1. VZn$_{22}$ [Fd-3m, cubic]: ML-r2SCAN elastic tensor component C$_{11}$ 152 GPa
2. Sr$_{10}$Al$_9$Ge$_6$PPt$_5$ [C2/m, monoclinic]: ML-r2SCAN elastic tensor component C$_{11}$ 106 GPa